Rough figures, taken from calculations and perturbed at random

alpha-Al2O3 (R-3c), nearest-neighbor pair of Zn substituting for Al and Cl substituting for O; approximate HSE06; position of the +2/+1 level above the VBM: 0.25 eV